Predictions of a model fitted to DFT for materials that may not exist (not first-principles results):

Task: estimate the ML-HSE06+SOC result for the Ga0.125In0.875As–AlSb0.5As0.5 heterointerface grown on InP(001) (remark: this method failed a lab check).
Answer: CBO (AlAs0.5Sb0.5 relative to In0.875Ga0.125As) 1.0 eV

Q: What does ML-r²SCAN+rVV10 with HSE06 band edges give for monolayer Sb2Te3 on Os(0001) (remark: this method failed a lab check)?
A: The n-type barrier height is -0.2 eV.

Q: What does ML-r²SCAN with hybrid band edges give for amorphous GaScO3 on Ga2AsP (remark: a learned potential made the glass; this method failed a lab check)?
A: The conduction band offset (GaScO3 relative to Ga2AsP) is 0.8 eV.

Q: What does an ML model of a dielectric-dependent hybrid+SOC give for CaTiO3/K0.5Ag0.5TaO3 on BaTiO3(001) (remark: this method failed a lab check)?
A: The CBO (K0.5Ag0.5TaO3 relative to CaTiO3) is 0.0 eV.

Task: estimate the ML-HSE06+SOC result for the Ge–Sn0.03125Ge0.96875 heterointerface grown on InP(001) (remark: this method failed a lab check).
Answer: VBO (Ge relative to Ge0.96875Sn0.03125) 0.0 eV

Q: What does ML-r²SCAN give for the (301) surface of Th2Cu2Pd in P4/mbm?
A: The WF is 3.3 eV.

Q: What does ML-r²SCAN+rVV10 give for ScNb4C4 in C2/m?
A: The modulus of elasticity in shear is 158 GPa.

Task: estimate the ML model of a dielectric-dependent hybrid+SOC result for the LaLuO3–BaTi0.5Zr0.5O3 heterointerface grown on KNbO3(001) (remark: this method failed a lab check).
Answer: VBO (LaLuO3 relative to BaZr0.5Ti0.5O3) 0.6 eV

Task: estimate the ML-HSE06 on a learned potential's paths result for Ni vacancy diffusion in NiSc2O4 in Fd-3m (ion charge: 2, path: the easiest).
Answer: migration barrier E_m 1.2 eV

Task: estimate the ML-HSE06 result for Ca2Mn3O8 in C2/m.
Answer: heat of formation -2.3 eV atom⁻¹

Task: estimate the ML-r²SCAN+U result for La2CuRhO6 in P-1.
Answer: ω_p 0.7 eV

Task: estimate the ML-HSE06 result for KRhCdH6 in P312.
Answer: predicted energy band gap 3.3 eV